Crystal & Symmetry & Method & Largest phonon band gap [cm-1] \\
\hline
Ag2InAlSe4 & I-4, No. 82 & ML-r2SCAN+rVV10 & 109 \\